ML estimates for real and hypothetical materials (not simulated directly)

With ML-r2SCAN+rVV10, we obtain for Cs2KPbBr5 in Cmc21 an E_f of -1.72 eV per atom.